Output of a DFT surrogate for real and hypothetical materials (not calculations).

With ML-r2SCAN shifted to the HSE06 gap, we obtain for triclinic Na3B2As6H15O27 [P-1, no. 2] a refractive index at long wavelengths of 1.59.
With ML-r2SCAN+U shifted to the HSE06 gap, we obtain for monoclinic Mo2Dy5O12 [C2, no. 5] an efficiency of an ideal solar cell 0.5 μm thick by direct absorption of 16 %.
With ML-r2SCAN meta-GGA, we obtain for tetragonal RuAgPd5 [P4/mmm, no. 123] an interband ε2 (3 eV) of 12.
With ML-r2SCAN meta-GGA, we obtain for monoclinic Sn2Mg2K3Cs [Pm, no. 6] a highest polar longitudinal frequency of 272 cm-1.